Calculated results with some random noise added

## beta-Ga<sub>2</sub>O<sub>3</sub> [C2/m], titanium–lithium defect pair (Ti<sub>Ga</sub>–Li<sub>Ga</sub>)
approximate HSE results
transition level ε(+1/0) measured from the VBM: 0.82 eV

## ordered Hf<sub>0.5</sub>Zr<sub>0.5</sub>O<sub>2</sub> [Pc], vacancy–aluminum defect pair (Vac<sub>O</sub>–Al<sub>Hf</sub>), long-range-ordered alloy
approximate HSE results
association energy ((Al<sub>Hf</sub>-Vac<sub>O</sub>) (q = -3) formed from Al<sub>Hf</sub> (q = -1) + Vac<sub>O</sub> (q = -2), > 0 is attractive): 0.37 eV

## monoclinic HfO2 [P21/c], C on O's site next to W on Hf's site
approximate HSE results
remark: C_O–W_Hf can rearrange into a lower defect
transition level ε(0/-1) measured from the VBM: 4.25 eV